Estimates for ideal, clean interfaces

Formula & Method & Remark & W$_{sep}$ [J m⁻²] \\
\hline
Nb$_{3}$Ge(111) [Pm$\bar{3}$n]/TaSe$_{3}$(10$\bar{1}$) [P2$_{1}$/m] & ML-predicted r2SCAN+rVV10 & - & 2.4 \\
Zr(10$\bar{1}$0) [P6$_{3}$/mmc]/CuCrO$_{2}$(11$\bar{2}$0) [R$\bar{3}$m] & ML-predicted r2SCAN+rVV10 & this method failed a lab check: work of separation & 3.9 \\
Ba(110) coating on SnO(001) & ML-predicted r2SCAN+rVV10 & this method failed a lab check: a work of adhesion's change between two substrates & 0.5 \\
BaS(100) [Fm$\bar{3}$m]/BaTiO$_{3}$(100) [Amm2] & ML-predicted r2SCAN+rVV10 & - & 0.8 \\
Cu(110) [Fm$\bar{3}$m]/HgCdO$_{2}$(010) [C2/m] & ML-predicted r2SCAN+rVV10 & this method failed a lab check: work of separation & 1.5 \\
Ba$_{2}$PCl(0001) [R$\bar{3}$m]/CdTe(111)A [F$\bar{4}$3m] & ML-predicted r2SCAN+rVV10 & - & 0.6 \\
HgF$_{2}$(111) [Fm$\bar{3}$m]/SrF$_{2}$(111) [Fm$\bar{3}$m] & ML-predicted r2SCAN+rVV10 & - & 1.2 \\
Sc$_{2}$C(0001) [P$\bar{3}$m1]/BaTiO$_{3}$(210) [P4mm] & ML-predicted r2SCAN+rVV10 & this method failed a lab check: work of separation & 2.6 \\
RbLuS$_{2}$(0001) [R$\bar{3}$m]/BaO$_{2}$H$_{2}$(001) [P2$_{1}$/c] & ML-predicted r2SCAN+rVV10 & - & 0.5 \\
KO(010) [Cmce]/Ca$_{3}$PN(100) [Pm$\bar{3}$m] & ML-predicted r2SCAN+rVV10 & - & 0.8 \\
P(010) [Cmce]/MgAl$_{2}$O$_{4}$(110) [Fd$\bar{3}$m] & ML-predicted r2SCAN+rVV10 & - & 0.4 \\
Cmcm InVO4(011) on I-42d CdGeAs2(100) & ML-predicted r2SCAN+rVV10 & - & 1 \\
HfO$_{2}$(11$\bar{1}$) [P2$_{1}$/c]/SrTe(100) [Fm$\bar{3}$m] & ML-predicted r2SCAN+rVV10 & - & 0.6 \\
Ti$_{6}$O(10$\bar{1}$0) [P$\bar{3}$1c]/Ni$_{3}$C(01$\bar{1}$2) [R$\bar{3}$c] & ML-predicted r2SCAN+rVV10 & - & 5.8 \\
Be(0001) coating on LaAlO$_{3}$(10$\bar{1}$4) & ML-predicted r2SCAN+rVV10 & this method failed a lab check: a work of adhesion's change between two substrates & 1.3 \\
TiRu(111) [Pm$\bar{3}$m]/NbGa$_{3}$(112) [I4/mmm] & ML-predicted r2SCAN+rVV10 & - & 3.9 \\